Compound, Method, Remark, n-SBH [eV]
Er5Si3 on ZnO(0001), ML-r2SCAN with HSE06 band edges, this method failed a lab check; 4f levels left out, -0.4
"Si(111) with an Ag3Sn overlayer, with Ca segregation", ML-r2SCAN with HSE06 band edges, this method failed a lab check, 0.5
4H-SiC(000-1) with a TiNi overlayer, ML-r2SCAN with HSE06 band edges, this method failed a lab check, 1.1
H-terminated diamond(111) with a V3Pt overlayer, ML-r2SCAN with HSE06 band edges, this method failed a lab check, 4.5
PdGe on InAs(001), ML-r2SCAN with HSE06 band edges, this method failed a lab check, -0.3
NbSi2 on H-terminated diamond(110), ML-r2SCAN with HSE06 band edges, this method failed a lab check, 4.9
GaN(10-10) with a Fe3Si overlayer, ML-r2SCAN with HSE06 band edges, this method failed a lab check, 0.9
Y5Ge3 on CdZnTe2(110), ML-r2SCAN with HSE06 band edges, this method failed a lab check, 0.2
3C-SiC(001) with a ZrCr2 overlayer, ML-r2SCAN with HSE06 band edges, this method failed a lab check, 0.4
InAlAs2(001) with a PtSb overlayer, ML-r2SCAN with HSE06 band edges, this method failed a lab check, 0.6
GaP(110) with a ScSn2 overlayer, ML-r2SCAN with HSE06 band edges, this method failed a lab check, 1.1
SiGe(001) with a Ga overlayer, ML-r2SCAN with HSE06 band edges, this method failed a lab check, 0.8
SiGe(001) with a Nb3Rh overlayer, ML-r2SCAN with HSE06 band edges, this method failed a lab check, 0.6
"Si(111) with an AuSb2 overlayer, with Sr segregation", ML-r2SCAN with HSE06 band edges, this method failed a lab check, 0.6
ZnS(110) with a CaSi2 overlayer, ML-r2SCAN with HSE06 band edges, this method failed a lab check, 1.0
ZnO(0001) with a ReSi overlayer, ML-r2SCAN with HSE06 band edges, this method failed a lab check, -0.8
InGaAs2(110) with a ScNi overlayer, ML-r2SCAN with HSE06 band edges, this method failed a lab check, -0.3
PtIn2 on AlGaN2(0001), ML-r2SCAN with HSE06 band edges, this method failed a lab check, 1.7
diamond(111) with a CaMg2 overlayer, ML-r2SCAN with HSE06 band edges, this method failed a lab check, 4.1
O-terminated diamond(110) with a ZrPt3 overlayer, ML-r2SCAN with HSE06 band edges, this method failed a lab check, 3.6
GaSb(001) with a Cr3Si overlayer, ML-r2SCAN with HSE06 band edges, this method failed a lab check, 0.4
AlAs(001) with a CuZn overlayer, ML-r2SCAN with HSE06 band edges, this method failed a lab check, 1.0
AlN(0001) with a Ti2AlC overlayer, ML-r2SCAN with HSE06 band edges, this method failed a lab check, 3.2
AlP(110) with a HfRu overlayer, ML-r2SCAN with HSE06 band edges, this method failed a lab check, 0.6